Surrogate-model predictions

surrogate r²SCAN+rVV10 predicts that a film of tetragonal Sn (110) on hexagonal BaAg$_5$ (10$\bar{1}$0) has an ideal work of separation of 1.49 J/m². surrogate r²SCAN+rVV10 gives a film of cubic Al (111) on monoclinic ScTaO$_4$ (110) (remark: this method failed a lab check: work of separation) an ideal work of separation of 0.8 J/m². surrogate r²SCAN+rVV10 predicts that a film of cubic NiSi$_2$ (110) on cubic SrN$_2$O$_6$ (110) (remark: this method failed a lab check: work of separation) has an ideal work of separation of 0.78 J/m². surrogate r²SCAN+rVV10 gives a film of tetragonal Pt$_2$Si (100) on cubic Ag (110) an ideal work of separation of 2.54 J/m². surrogate r²SCAN+rVV10 predicts that a film of tetragonal ZrAl$_3$ (001) on rhombohedral CuAlO$_2$ (01$\bar{1}$2) (remark: this method failed a lab check: work of separation) has an ideal work of separation of 1.72 J/m². surrogate r²SCAN+rVV10 gives a film of rhombohedral CaPdF$_6$ (01$\bar{1}$2) on orthorhombic YScO$_3$ (001) an ideal work of separation of 1.5 J/m². surrogate r²SCAN+rVV10 gives a film of hexagonal YCu$_5$ (11$\bar{2}$1) on hexagonal NbB$_2$ (10$\bar{1}$1) an ideal work of separation of 3.2 J/m². surrogate r²SCAN+rVV10 predicts that a film of hexagonal Tc (10$\bar{1}$1) on tetragonal HfSiO$_4$ (110) (remark: this method failed a lab check: work of separation) has an ideal work of separation of 1.56 J/m².